Rough figures, taken from calculations and perturbed at random.

For the hole barrier for monolayer WSi2N4 on NiAl(110) (remark: this method failed a lab check: a barrier's change between two contacts, against spectra), the approximate r2SCAN+rVV10 with HSE06 band edges value is 0.99 eV.
The approximate LDA (VASP, on a learned potential's structure, mesh ang: 32) segregation energy per defect for the O-doped Mo Σ5(310) GB (interstitial site 3) is about -1.79 eV.
The short answer is that the approximate HSE06 migration barrier (along [0 0 1]) for Be hopping between interstitial positions in β-silicon nitride (q = +2) is about 0.01 eV.
Within approximate HSE06, the binding energy (positive if they attract) (between neutral defects) for the (C_N–V_N) defect complex in hexagonal boron nitride (remark: C_N–v_N(0) has rearranged away from the named sites) comes to about 2.46 eV.
The short answer is that the approximate HSE06 segregation energy (from the interior of GaAs) for Zn substituting for Ga or In at the In0.25Ga0.75As/GaAs(001) interface (1.56×10¹⁴ atoms/cm²) is -0.13 eV.
In approximate r²SCAN, the segregation energy per defect associated with a Σ3 (110) twist grain boundary in W with substitutional O at the tight site is about -1.5 eV.
The short answer is that the approximate PBE0 transition level above valence band (+1/0) for the (Be_Ga–Ti_Ga) defect complex in monoclinic gallium(III) oxide is 1.19 eV.
The approximate r²SCAN prediction for the metastable transition level above valence band (+3/+2) of the (Zr_Ga–V_O) defect complex in β-gallium(III) oxide (remark: Zr_Ga–v_O(+3) has rearranged away from the named sites) is 2.53 eV.
Turning to the Si-on-Si0.75Ge0.25(001) heterojunction with Pb incorporated on an interfacial Ge or Si lattice site (1.66×10¹⁴ atoms/cm²) (remark: the alloy is an ordered stand-in), the approximate HSE06 partition energy (inside Si less inside Si0.75Ge0.25) amounts to 0.00 eV.
Question: For In for Si in plane 1 (site 1, with 3 Ti and 3 Si as neighbours) at a contact of amorphous Ti0.50Si0.50 on Si, sample 11, what is the shift of the electron barrier in approximate HSE06 + SOC? Answer: about 0.1 eV.
Applied to P4/mmm MnPt(001) on I-42d ZnSiAs2(100) (remark: this method failed a lab check: work of separation), approximate r2SCAN+rVV10 gives the work of separation as about 2.07 J/m².
Approximate r²SCAN predicts the partition energy (inside Si0.5Ge0.5 less inside Ge) for the Si0.5Ge0.5/Ge(001) heterojunction with an interfacial Ge or Si atom replaced by Se (1.55×10¹⁴ atoms/cm²) (remark: the alloy is an ordered stand-in) to be about -0.21 eV.
